# Values estimated by a neural network for known or invented materials (not simulated directly)

Within ML-r2SCAN + spin-orbit coupling, orthorhombic ordered SbTe₀.₅Se₀.₅S₅P [Cmmm] is found to have a r2SCAN+SOC band gap of 1.24 eV.
Within ML-r2SCAN + spin-orbit coupling, monoclinic Ti₂HKN₈ [Pc] is found to have a r2SCAN+SOC band gap of 1.53 eV.
monoclinic Ra₂Tl₅Cu₃P₆S₁₈ [C2] was studied in ML-r2SCAN + spin-orbit coupling, where its r2SCAN+SOC band gap equals 1.88 eV.
triclinic Y₃AgO₆ (yttrium silver oxide) [P1̄] was studied in ML-r2SCAN + spin-orbit coupling, where its r2SCAN+SOC band gap equals 1.46 eV.
Within ML-r2SCAN + spin-orbit coupling, orthorhombic CoVO₄ (cobalt vanadium oxide) [Cmcm] is found to have a r2SCAN+SOC band gap of 1.26 eV.
trigonal SrTiFe₂O₆ (strontium titanium iron oxide) [P3̄m1] was studied in ML-r2SCAN + spin-orbit coupling, where its r2SCAN+SOC band gap equals 1.69 eV.
orthorhombic Nb₃Ag₉Bi₂S₆O₁₀ [Imma] was studied in ML-r2SCAN + spin-orbit coupling, where its r2SCAN+SOC band gap equals 0.67 eV.
Within ML-r2SCAN + spin-orbit coupling, monoclinic BaYAgSe₃ (barium yttrium silver selenide) [C2/m] is found to have a r2SCAN+SOC band gap of 1.03 eV.
Within ML-r2SCAN + spin-orbit coupling, YBiO2S [P21/m] is found to have a r2SCAN+SOC band gap of 2.42 eV.
Within ML-r2SCAN + spin-orbit coupling, hexagonal K₂TcH₉ (potassium technetium hydride) [P6̄2m] is found to have a r2SCAN+SOC band gap of 5.22 eV.
RbTlIn2Cl8 [R-3] was studied in ML-r2SCAN + spin-orbit coupling, where its r2SCAN+SOC band gap equals 3.98 eV.
tetragonal BiCuO₂F [P4mm] was studied in ML-r2SCAN + spin-orbit coupling, where its r2SCAN+SOC band gap equals 0.91 eV.
Within ML-r2SCAN + spin-orbit coupling, Cs4Sc4BPd2N29 [P212121] is found to have a r2SCAN+SOC band gap of 1.56 eV.
Within ML-r2SCAN + spin-orbit coupling, Rb4SnAs2F14 [P-1] is found to have a r2SCAN+SOC band gap of 5.25 eV.
CuScSnTe3 [P21/m] was studied in ML-r2SCAN + spin-orbit coupling, where its r2SCAN+SOC band gap equals 0.41 eV.
tetragonal Li₂CaZrF₈ (lithium calcium zirconium fluoride) [I4̄] was studied in ML-r2SCAN + spin-orbit coupling, where its r2SCAN+SOC band gap equals 6.96 eV.